# Values estimated by a neural network for known or invented materials

CsKVS3 in C2/m by ML-r2SCAN meta-GGA => static dielectric constant ε0 8
AlP0.25As0.75/GaP heterojunction grown on GaAs0.9375Sb0.0625(001) by ML-HSE06 + spin-orbit coupling (remark: this method failed a lab check) => conduction band offset of GaP with respect to AlAs0.75P0.25 0.0 eV
ScPt on top of GaN (0001) by ML-r2SCAN meta-GGA => energy per unit interface area 0.8 J/m^2
a-Y19.4Sc16.8Si6.9O34.1N22.7 by an ML model of a learned potential => density 4.4 g/cm^3
In3Y3PaS8 in C2/c by ML-r²SCAN+rVV10 => electron band mass 1.7 m₀
monolayer PtS2 on Sb(0001) by ML-r²SCAN+rVV10 => unrelaxed work of adhesion 0.3 J/m^2
InGaAs2 (100) [P-4m2] [zincblende (110)] on top of WS2 (0001) [P6_3/mmc] by ML-r²SCAN+rVV10 with HSE06 band edges => valence band offset of InGaAs2 with respect to WS2 0.5 eV
Mn2TcCl6 in R-3 by ML-HSE06 hybrid DFT => estimated Eg 2.7 eV